Estimated by a model fitted to DFT

HoHg (110)/TaN (10-10) (P-62m) junction by estimated r2SCAN+rVV10 → work of separation 3.6 J/m²
I4/m Ti5Te4(100) on Cmcm MgTi2O5(001) by estimated r2SCAN+rVV10 (remark: this method failed a lab check: work of separation) → work of separation 0.9 J/m²
HfSi (110)/TlCl (110) junction by estimated r2SCAN+rVV10 (remark: this method failed a lab check: work of separation) → work of separation 1.2 J/m²
La3TaO7 (110)/CuRhO2 (10-14) junction by estimated r2SCAN+rVV10 → work of separation 1.7 J/m²
FeAl3Si2 (110)/SrPd2 (111) junction by estimated r2SCAN+rVV10 → work of separation 2.2 J/m²
Cmcm ZrSi2(001) on R-3m KLaO2(10-14) by estimated r2SCAN+rVV10 (remark: this method failed a lab check: work of separation) → work of separation 1.2 J/m²
Bi4O7 (010)/CdCl2 (0001) junction by estimated r2SCAN+rVV10 → work of separation 0.2 J/m²
Pm-3m TiTc(100) on I4/mmm KrF2(101) by estimated r2SCAN+rVV10 (remark: this method failed a lab check: work of separation) → work of separation 7.1 J/m²
SrZn2As2 (0001)/SiO2 (110) (I-42d) junction by estimated r2SCAN+rVV10 → work of separation 1 J/m²
Nb5Se4 (100)/YZn (100) junction by estimated r2SCAN+rVV10 → work of separation 1.8 J/m²
CaMoO4 (001)/Li3As (0001) junction by estimated r2SCAN+rVV10 → work of separation 0.6 J/m²
Be (10-11)/Bi2O2Se (101) junction by estimated r2SCAN+rVV10 (remark: this method failed a lab check: work of separation) → work of separation 0.8 J/m²
CoSn (0001)/MnTiO3 (0001) junction by estimated r2SCAN+rVV10 (remark: this method failed a lab check: work of separation) → work of separation 1.5 J/m²
trigonal La2O3 (01-11)/Bi2O2Te (101) junction by estimated r2SCAN+rVV10 → work of separation 0.8 J/m²
NbIr (110)/SrAl4O7 (110) junction by estimated r2SCAN+rVV10 (remark: this method failed a lab check: work of separation) → work of separation 2.6 J/m²
Fm-3m TaC(100) on P4/mmm Sr2Nb5O9(001) by estimated r2SCAN+rVV10 → work of separation 1.3 J/m²
Pm-3m RuAl(100) on P6/mmm SrAg5(10-10) by estimated r2SCAN+rVV10 → work of separation 2.7 J/m²
MgCu2 (111)/MgO2H2 (0001) junction by estimated r2SCAN+rVV10 (remark: this method failed a lab check: work of separation) → work of separation 0.9 J/m²
Y4C5 (010)/Y3Ge5 (010) junction by estimated r2SCAN+rVV10 → work of separation 1.8 J/m²
Pm-3m YZn(100) on Pnma SrSnO3(010) by estimated r2SCAN+rVV10 (remark: this method failed a lab check: work of separation) → work of separation 4.6 J/m²
TaN (10-11) (P-62m)/Ra (110) junction by estimated r2SCAN+rVV10 → work of separation 1.4 J/m²
Zr2Ni (211)/Ba2NF (10-14) junction by estimated r2SCAN+rVV10 (remark: this method failed a lab check: work of separation) → work of separation 1.6 J/m²
Ti2Se (110)/Cu (100) junction by estimated r2SCAN+rVV10 → work of separation 2.8 J/m²
Co2B (101)/NaF (100) junction by estimated r2SCAN+rVV10 (remark: this method failed a lab check: work of separation) → work of separation 0.8 J/m²